Sc4Ir5Zn [#123] | ML-r²SCAN | plasma frequency ωp 4.75 eV
MgCrPd6 [P4/mmm] | ML-r²SCAN | plasma frequency ωp 3.46 eV
Ti13AlZn3Cu7 [#107] | ML-r²SCAN | plasma frequency ωp 2.53 eV
TiRu2 [#11] | ML-r²SCAN | plasma frequency ωp 3.51 eV
Sc5Au2 [#15] | ML-r²SCAN | plasma frequency ωp 1.38 eV
LaPt2Ge [#180] | ML-r²SCAN | r2SCAN plasma frequency 2.59 eV
Sc3TeAu2 [Cmmm] | ML-r²SCAN | plasma frequency ωp 3.63 eV
Ca2In [Pnma] | ML-r²SCAN | plasma frequency ωp 2.00 eV
Ca2Si6Ge [#65] | ML-r²SCAN | plasma frequency ωp 4.29 eV
La3Al10Ga5Cu6 [P-1] | ML-r²SCAN | plasma frequency ωp 3.62 eV
Y3MgAu3Al2 [P63mc] | ML-r²SCAN | plasma frequency ωp 3.10 eV
NdMg35B72 [#191] | ML-r²SCAN | plasma frequency ωp 3.89 eV
VNiCo6 [#69] | ML-r²SCAN | plasma frequency ωp 4.37 eV
Cu3NiSi2 [#26] | ML-r²SCAN | plasma frequency ωp 4.89 eV
PtRhPdAl2 [#129] | ML-r²SCAN | plasma frequency ωp 5.01 eV
Y4HfAs5 [#87] | ML-r²SCAN | plasma frequency ωp 3.44 eV
LaPdGa2Si [#44] | ML-r²SCAN | plasma frequency ωp 4.10 eV
CrGa6Co4Cu6Ru [#143] | ML-r²SCAN | plasma frequency ωp 2.71 eV
TiFeAgB2 [#99] | ML-r²SCAN | plasma frequency ωp 3.11 eV
Sr3Pt8Ge [P-3m1] | ML-r²SCAN | plasma frequency ωp 3.23 eV
Gd2Hf3Mg4Al8Ga [#160] | ML-r²SCAN | plasma frequency ωp 2.85 eV
Re3B4 [Fmmm] | ML-r²SCAN | plasma frequency ωp 5.31 eV
FePd6Sb [P4/mmm] | ML-r²SCAN | plasma frequency ωp 2.69 eV
VNi2Bi [#139] | ML-r²SCAN | plasma frequency ωp 3.17 eV